Surrogate-model predictions

At the ML-predicted r2SCAN+rVV10 level, P42/mnm SnO2(100) on R-3c Al2O3(11-23) shows a work of separation per unit area of 1.3 J/m2.

According to ML-predicted r2SCAN+rVV10, P4/mmm FePt(101) on P63/mmc PtSn(10-10) has a work of separation per unit area of 2.2 J/m2.

According to ML-predicted r2SCAN+rVV10, Pd(111)/YTaO4(010) (M′-fergusonite type) (remark: this method failed a lab check: a work of adhesion's change between two substrates) has an interface separation energy of 0.8 J/m2.

At the ML-predicted r2SCAN+rVV10 level, full-Heusler Co2FeAl(110)/body-centered cubic Nb(100) shows a work of separation per unit area of 4.1 J/m2.

According to ML-predicted r2SCAN+rVV10, CuPd(110)/YSi(111) (CrB type) (remark: this method has passed no lab check, and failed one on pairs that react) has an interface separation energy of 3 J/m2.

At the ML-predicted r2SCAN+rVV10 level, face-centered cubic Pt(100)/orthorhombic Ta5B6(111) shows a work of separation per unit area of 5.1 J/m2.

At the ML-predicted r2SCAN+rVV10 level, P4/mbm Nb3Si2(110) on Fm-3m Ni(110) shows a work of separation per unit area of 5.2 J/m2.

At the ML-predicted r2SCAN+rVV10 level, Cu3Au(111)/TaSi2(10−11) (C40 type) (remark: this method has passed no lab check, and failed one on pairs that react) shows an interface separation energy of 3 J/m2.